formula  space group  theory  states at Fermi level with spin-orbit coupling [per eV per atom]
CaCo$_3$Au$_4$  No. 65  ML-r²SCAN  0.40